| Crystal | Space group | System | Method | Remark | Result |
|---|---|---|---|---|---|
| Sn₃O₂F₂ | No. 14 | - | ML-r2SCAN+rVV10 | - | estimated bandgap 1.97 eV |
| HfS₂(0001)/CdCN₂(112̄0) interface, coincidence cell 3 | - | - | ML-r2SCAN+rVV10 with HSE06 band edges | - | hole barrier from the film into the substrate -1.04 eV |
| La₂Ni₂In intermetallic | No. 65 | (010)-oriented surface | an ML model of the study of adsorption in HSE06 (starting from r2SCAN's structures) | - | OH adsorption energy (HSE06) -1.47 eV |
| Pnma CaSnO3(001) on Fm-3m Rb2O(110) | - | - | ML-r2SCAN+rVV10 with HSE06 band edges | - | hole barrier from the film into the substrate -2.36 eV |
| Re₃B/Ga₂AsSb(001) interface | - | - | ML-r2SCAN with HSE06 band edges | this method failed a lab check | electron Schottky barrier 0.15 eV |
| Ca10Zn6Fe9Si5 | R3m | - | ML-r2SCAN | - | bulk resistivity at room temperature 105 uOhm cm |
| C₁₈H₁₀F₂N₂Rh | No. 2 | - | ML-r2SCAN+rVV10 | - | hole effective mass 8.2 m_0 |
| Na₂Ba(SeO₄)₂·2H₂O | No. 2 | at a temperature of 300 K | ML-r2SCAN | - | κL (isotopically pure) 1.18 W/m·K |